Surrogate-model predictions for possibly hypothetical materials (not simulated directly):

We ran ML-DFT-r2SCAN on the neutral scandium vacancy in orthorhombic ScIrAl (Pnma) (Sc-rich growth conditions) and found that its defect formation energy is 3.49 eV.